Surrogate-model predictions for possibly hypothetical materials (not first-principles results)

FeNi$_{2}$PN (P4/mmm) | ML-r²SCAN | elastic constant C$_{33}$: 390 GPa
BaRh2In2 (I4/mmm) | ML-r²SCAN | elastic constant C$_{33}$: 103 GPa
BaCu(SO$_{3}$)$_{2}$ (Pmn2$_{1}$) | ML-r²SCAN | elastic constant C$_{33}$: 84 GPa
Sr3InGaO6 (R-3c) | ML-r²SCAN | elastic constant C$_{33}$: 267 GPa